* Ag2Ni3Sr7As [No. 14]: ML-hybrid DFT (HSE06) estimated band gap 0.00 eV
* Ba4Si3 [No. 55]: ML-hybrid DFT (HSE06) estimated band gap 0.20 eV